ML-r2SCAN predicts that Co7Ni8Ag4Rh [Pmm2] has a permittivity at 633 nm (ε1) of -11.7.